Machine-learning estimates, not calculations

Calculations on Be(10-11)/Cu3Al(021) with ML-estimated r2SCAN+rVV10 yield a work of separation of 3.27 J/m². Calculations on TaIr3(100)/Ir(110) with ML-estimated r2SCAN+rVV10 yield a work of separation of 6.14 J/m². With ML-estimated r2SCAN+rVV10, we obtain for Ni3P(100)/BaS(100) (remark: this method failed a lab check: work of separation) a work of separation of 1.4 J/m². Calculations on BaZrN2(001)/BaZnF4(010) with ML-estimated r2SCAN+rVV10 yield a work of separation of 0.72 J/m². With ML-estimated r2SCAN+rVV10, we obtain for Y(0001) on Si3N4(0001) (β-silicon nitride structure) (remark: this method failed its lab check) a work of separation of 3.11 J/m². With ML-estimated r2SCAN+rVV10, we obtain for Rb2O(100)/BaI2(100) a work of separation of 0.29 J/m². Calculations on VTc(110)/trigonal La2O3(0001) with ML-estimated r2SCAN+rVV10 (remark: this method failed a lab check: work of separation) yield a work of separation of 1.69 J/m². With ML-estimated r2SCAN+rVV10, we obtain for Sr(111) on Nb2O5(100) (B-type pentoxide structure) (remark: this method failed a lab check: a work of adhesion's change between two substrates) a work of separation of 1.99 J/m². With ML-estimated r2SCAN+rVV10, we obtain for Cmcm LaRh(010) on P4/mbm YB4(100) a work of separation of 2.28 J/m². With ML-estimated r2SCAN+rVV10, we obtain for Hf3Al3C5(0001)/NaHF2(01-12) (remark: this method failed a lab check: work of separation) a work of separation of 1.08 J/m². Calculations on R-3m PdCoO2(0001) on R-3m LiPb(01-12) with ML-estimated r2SCAN+rVV10 yield a work of separation of 3.12 J/m². With ML-estimated r2SCAN+rVV10, we obtain for Mo2B(001)/Rb2HgO2(101) (remark: this method failed a lab check: work of separation) a work of separation of 0.5 J/m². With ML-estimated r2SCAN+rVV10, we obtain for PbS(100)/GaSb(100) a work of separation of 0.72 J/m². With ML-estimated r2SCAN+rVV10, we obtain for TiSi2(001) (Fddd)/RbSmSe2(10-11) (remark: this method failed a lab check: work of separation) a work of separation of 0.68 J/m². Calculations on P6/mmm ZrB2(0001) on Im-3m Fe(111) with ML-estimated r2SCAN+rVV10 yield a work of separation of 4.51 J/m². With ML-estimated r2SCAN+rVV10, we obtain for Fm-3m Ag(111) on P63/mmc SrCuAs(0001) (remark: this method failed a lab check: work of separation) a work of separation of 0.94 J/m².